Estimates, from a fitted model

For each compound: ML-estimated band gap [eV]; ML-estimated thermal conductivity [W/(m K)]; ML-estimated volume modulus [GPa]; ML-estimated atomic volume Ω [Å³ per atom]
Ni2SbBiO5 2.30 2.18 93 12.97
Rb0.2Ag0.8In5S8 1.92 1.83 58 23.1
CaIn4S7 2.12 1.39 57 22.7
Co3O2 1.34 8.8 173 10.08
Ca2ZnTe3 (Cc) 2.13 1.26 36.6 30.3
K0.6Rb0.4Nb3Te2O12 3.50 1.36 69 14.91
CuBr0.3Cl0.7 3.06 0.63 40.3 20.8
Ce2Cd4I3 1.53 8.3 33.5 31.3
Ba2TaAlO6 4.58 4.49 171 12.80
InB4.3Bi0.7O10H2 3.69 2.39 78 10.10
Cu0.4Tl6Te2Ni0.6O10 2.26 1.07 49.8 17.04
Pb0.6Sr0.4S 1.82 1.11 48.9 26.8
Cs0.4Na0.6SnI3 1.53 0.273 13.8 41.1
HoNb0.7Sb0.3O4 4.26 2.15 168 12.37
Ba3Ce4Ga12Te6S21 2.16 0.80 42.0 25.3
MnSn2(SO)2 (C2/m) 1.55 1.54 47.6 18.61
CsSmIn6S11 1.94 1.00 52 24.2
ScHoSSeO (P4/nmm) 2.12 2.63 88 19.19
FeYSe3S0.2O8.8 2.81 1.97 51 14.23
Te2Ge2Sb2S3 0.95 0.71 37.1 26.0
ScIn3S6 1.56 1.52 74 22.0
AgIn0.2Sc0.8S2 1.85 0.77 69 20.0
Mg3Zr1.4Hf0.6S7 2.17 1.47 64 20.4
Al0.8B0.2F3 11.37 6.1 42.7 11.20
Ca4Dy2Mo4C2O23 3.85 1.90 85 12.90
RbPS6 2.85 1.03 13.5 25.8
Al0.46Ga1.54O3 5.29 9.9 188 10.14
HgBr1.8Cl0.2 3.27 0.382 14.4 31.9
Sc1.2MnCdIn0.8O6 1.99 2.34 187 11.27
TlSm0.9Gd0.1Te2 0.91 0.72 31.2 34.3
Nd0.93Y0.07FeO3 2.07 4.56 178 11.83
Ca2PCrO6 2.96 3.10 146 11.04